{"compound": "In0.8125Al0.1875P/GaAs0.3125P0.6875 heterostructure, coherently strained to (110)-oriented GaP", "method": "ML-HSE06+SOC", "remark": "this method failed a lab check", "valence band step from the second layer to the first layer [eV]": 0.08}
{"compound": "In0.625Ga0.375As/AlAs0.5625Sb0.4375 on GaAs(001)", "method": "ML-HSE06+SOC", "remark": "this method failed a lab check", "valence band step from the second layer to the first layer [eV]": 0.05}
{"compound": "InAs0.9375Sb0.0625/Al0.875Ga0.125As0.6875Sb0.3125 heterostructure, coherently strained to (001)-oriented InP", "method": "ML-HSE06+SOC", "remark": "this method failed a lab check", "valence band step from the second layer to the first layer [eV]": 0.30}
{"compound": "In0.1875Al0.8125As/Zn0.9375Mg0.0625S0.3125Se0.6875 heterostructure, coherently strained to (001)-oriented GaAs", "method": "ML-HSE06+SOC", "remark": "this method failed a lab check", "valence band step from the second layer to the first layer [eV]": 0.80}
{"compound": "In0.8125Al0.1875As0.8125Sb0.1875/Zn0.25Cd0.75Se heterostructure, coherently strained to (001)-oriented Hg0.625Mg0.375Se", "method": "ML-HSE06+SOC", "remark": "this method failed a lab check", "valence band step from the second layer to the first layer [eV]": 0.89}
{"compound": "InAs0.8125Sb0.1875/MgSe0.125Te0.875 heterostructure, coherently strained to (110)-oriented CdTe", "method": "ML-HSE06+SOC", "remark": "this method failed a lab check", "valence band step from the second layer to the first layer [eV]": 1.13}
{"compound": "AlAs0.625P0.375/GaAs0.5625Sb0.4375 on GaAs(001)", "method": "ML-HSE06+SOC", "remark": "this method failed a lab check", "valence band step from the second layer to the first layer [eV]": -1.33}
{"compound": "indium phosphide/Al0.875Ga0.125As0.3125Sb0.6875 heterostructure, coherently strained to (001)-oriented Al0.875Ga0.125Sb", "method": "ML-HSE06+SOC", "remark": "this method failed a lab check", "valence band step from the second layer to the first layer [eV]": -0.36}